Surrogate-model predictions

When Nb5B6(010) on MgAu(110) is calculated with ML-predicted r²SCAN+rVV10, the work per unit area to separate the interface into two free surfaces is 3 J/m2.